Properties predicted by machine learning for known or invented materials:

When the Ti-Mn-Pt compound Ti2MnPt (P4/mmm, No. 123) is calculated with ML-r²SCAN, the bulk modulus is 148 GPa.

When a Zr5Si3 contact to c-BN(110) is calculated with ML-r2SCAN with HSE06 band edges (remark: this method failed a lab check), the electron barrier is 2.92 eV.

When SeSnTe (P3m1, No. 156) (at T = 300 K) is calculated with ML-r2SCAN+rVV10, the isotopically pure lattice thermal conductivity is 3.8 W/(m K).

We ran ML-r2SCAN+rVV10 on glassy B-Cu-W (31 at.% Cu and 23 at.% W, balance B, density 3.231 g/cm³) (remark: a learned potential made the glass) and found that its Young's modulus is 431 GPa.

We ran ML-r²SCAN on amorphous SiO2/HfO2 with an oxide layer of 75% Be and 25% Nb (remark: a learned potential made the glass; this method failed a lab check; the HfO2 is largely crystalline) and found that its threshold shift is 0.086 V.

When the rubidium lead mercury fluoride Rb2PbHgF6 (Fm-3m, No. 225) is calculated with ML-r²SCAN (remark: without LO-TO splitting), the top optical phonon is 421 cm-1.

We ran ML-r2SCAN+rVV10 on amorphous Ti78Zr13C9 oxynitride with 37% N (remark: a learned potential made the glass) and found that its Young's modulus is 151 GPa.

When the V-Ni-Pt compound V2Ni5Pt5 (C2/m, No. 12) is calculated with ML-r²SCAN, the energy of formation is -0.31 eV/atom.

We ran ML-GGA-PBEsol on the niobium carbide Nb4C3 (Cmmm, No. 65) and found that its phonon-limited resistivity at 300 K is 25.1 μΩ cm.

We ran ML-r²SCAN on a neutral V(O) center in CCaLu3NaO9Pb3 (P1, No. 1) (in the oxygen-rich limit) and found that its defect formation energy is 4.49 eV.

When the strontium copper silicide Sr3Cu2Si4 (C2/m, No. 12) is calculated with ML-HSE, the predicted band gap is 0.00 eV.

We ran ML-r²SCAN on hexagonal F6GeK2 (P63mc, No. 186) and found that its electronic permittivity by r2SCAN is 1.97.

When Bi and Ir on each other's sites in RhIrBi6 (C2/m) (charge: 0) is calculated with ML-r²SCAN, the energy to exchange two nearby atoms is 3.48 eV.

We ran ML-r2SCAN+rVV10 on monoclinic Te2O5(001) covered by trigonal Ta2N(0001) (remark: this method failed a lab check) and found that its work of separation is 4.49 J/m².

When the nickel magnesium fluoride NiMgF6 (P-1, No. 2) is calculated with ML-HSE, the electronic permittivity is 2.77.

When the (01-11) surface of Ni(NO3)2 (P-3) is calculated with ML-r2SCAN+U, the surface energy is 0.23 J/m2.

When an amorphous SiO2/HfO2 gate stack with 50% Sr–50% Tm oxide dipole layer is calculated with ML-r²SCAN (remark: a learned potential made the glass; this method failed a lab check; the HfO2 is largely crystalline), the threshold shift is -0.756 V.

We ran ML-r²SCAN on the gadolinium iridium arsenide GdIr3As (Pm-3m, No. 221) (remark: without LO-TO splitting) and found that its top optical phonon is 227 cm-1.

When the GaAs/a-Si0.8Hf0.2O1.45N0.36 interface is calculated with ML-r2SCAN with hybrid band edges, after melting in r2SCAN (remark: this method failed a lab check), the electron barrier is 3.09 eV.

We ran ML-r²SCAN on a neutral C vacancy in Ti3TeC4 (Cmmm) (C-rich) and found that its defect formation energy is -0.23 eV.

We ran ML-r2SCAN+rVV10 on cubic HoN(100) covered by orthorhombic PtO2(100) (remark: this method failed a lab check) and found that its work of separation is 1.90 J/m².

We ran ML-r²SCAN on Ba2ClInO3 (P4/nmm, No. 129) and found that its predicted band gap is 2.69 eV.

We ran ML-r2SCAN+rVV10 on Y8Ni2TeAsPS2 (Cmm2) and found that its bulk modulus is 82 GPa.

We ran ML-HSE on O24Po3Sr5Ti8 (Pmm2, No. 25) and found that its predicted band gap is 0.17 eV.

We ran ML-HSE06 + spin-orbit coupling on In0.8125Al0.1875As/AlAs0.5Sb0.5 on InAs0.9375Sb0.0625(001) (remark: this method failed a lab check) and found that its electron barrier from the first layer into the second is 0.83 eV.

When hexagonal BN(0001) on monoclinic InTaO4(010) is calculated with ML-r2SCAN+rVV10 with HSE06 band edges, the valence offset (film less substrate) is 1.14 eV.

When rhombohedral MgAl2Se4(0001) on cubic BaSnO3(100) is calculated with ML-r2SCAN+rVV10 with HSE06 band edges, the valence offset (film less substrate) is 1.20 eV.

When In0.5625Ga0.4375As0.125Sb0.875/In0.75Al0.1875Ga0.0625As0.75Sb0.25 on Al0.6875Ga0.3125Sb(001) is calculated with ML-HSE06 + spin-orbit coupling (remark: this method failed a lab check), the electron barrier from the first layer into the second is -0.31 eV.

When N on S's site in NbS3 (P-1) is calculated with ML-r2SCAN+rVV10 with HSE06 band edges (remark: further charges may be stable), the transition level above valence band (0/-1) is 0.94 eV.

We ran ML-r²SCAN on the (110) face of Zn-Mg compound Zn4Mg3 (I4/mmm, No. 139) and found that its surface energy is 0.76 J/m2.

When interstitial Sc diffusion in Y-Sc-Ir compound YSc5Ir6 (Cmmm, No. 65) (path: the easiest) is calculated with ML-r2SCAN on a learned potential's paths, the migration barrier is 1.05 eV.

When a ZrGa2 contact to InP(110) is calculated with ML-r2SCAN with HSE06 band edges (remark: this method failed a lab check), the electron barrier is 0.24 eV.